README: all listed values are machine-learned estimates of what the stated method would give and should not be cited as calculations or measurements. Some random noise has been added.

In the estimated HSE description of a Pd–Ru defect pair (Pd_i–Ru_i) in wurtzite ZnO, the association energy (neutral pair from neutral constituents, energy cost of separating the pair) is 1.7 eV.
In estimated HSE, the binding energy (positive if they attract) (between neutral defects) associated with Cl_i–V_O in monoclinic zirconium(IV) oxide (P21/c) is 7.3 eV.
For a Ga vacancy paired with Co at an interstitial site in CuAu-type InGaAs2 (long-range-ordered alloy), the pair binding energy (energy cost of separating the pair) for neutral pair from neutral constituents expected from estimated HSE is 3.66 eV.
According to estimated HSE, the binding energy (positive if they attract) (between neutral defects) for a substitutional Pt impurity at the Si site next to a Zr-site vacancy in zircon (ZrSiO<sub>4</sub>) equals 2.87 eV.
The estimated HSE result for the binding energy (positive if they attract) (between neutral defects) of Cr on Hf's site next to interstitial Ag in monoclinic HfO2 (P21/c) is about 5.2 eV.
For reference, the estimated HSE association energy (neutral defects, > 0 is attractive) for the N–Sc complex (NAs–ScAl) in AlAs (aluminium arsenide) is 0.6 eV.
For a defect pair in MoSe₂ monolayer with a single Cl atom replacing Se next to C on the Se sublattice, the binding energy (energy released when two neutral defects form a neutral pair) at the estimated HSE level of theory is 1.38 eV.
Property: binding energy Eb for neutral defects (isolated defects minus complex); system: Y on Si's site next to interstitial Na in beta-Si3N4 (P63/m); estimated HSE value: 4.58 eV.
Going by estimated HSE, the pair binding energy (neutral defects, positive = bound) for a manganese interstitial defect complexed with a chlorine interstitial defect (Mn(i)–Cl(i)) in B1 MgO should be about 7.1 eV.
Note on the Hf_Ge–Zr_Ge center in α-quartz germanium dioxide: binding energy Eb (neutral pair from neutral constituents, positive if bound) with estimated HSE is about 0.6 eV.
[estimated HSE] The binding energy (separated minus paired, all defects neutral) for Ge substituting for Mo next to O at a site normally held by Se in MoSe₂ monolayer is 0.4 eV.
As for the Br-F pair (Br_Sb–F_i) in zinc-blende GaSb (#216), the pairing energy (neutral defects, energy cost of separating the pair) with estimated HSE comes out at 1.8 eV.
